formula & space group & theory & ε2 at 1 eV excluding the intraband (Drude) term \\
\hline
DyVSi3 & I4mm & ML-r2SCAN & 31.9 \\
La6Mg2ON & R-3m & ML-r2SCAN & 28.1 \\
Co2ScO4Ge4 & Immm & ML-r2SCAN & 10.4 \\
Sc6GaAs2 & P-62m & ML-r2SCAN & 17.4 \\
MgCo2B2 & Fddd & ML-r2SCAN & 32.4 \\
Pt6AgSn & P4/mmm & ML-r2SCAN & 39.0 \\
ZrCuAs2 & Cmcm & ML-r2SCAN & 26.4 \\
Sr2Rh2Pd3 & C2/m & ML-r2SCAN & 37.7 \\
NbMo4Cr & P4/mmm & ML-r2SCAN & 42.2 \\
TiGa4Zn2Pb & P4/mmm & ML-r2SCAN & 56 \\
Ca6AcLa3Y2As12 & Immm & ML-r2SCAN & 6.3 \\
W4Ge4Cu & I4/mcm & ML-r2SCAN & 33.8 \\
Sc5Hf2N7 & Immm & ML-r2SCAN & 1.29 \\
GdVMn2Ir2Al2 & P-4m2 & ML-r2SCAN & 27.0 \\
In2GePt6Rh8Au13 & Amm2 & ML-r2SCAN & 46.9 \\
Ac2LaRh9N3 & Amm2 & ML-r2SCAN & 37.4 \\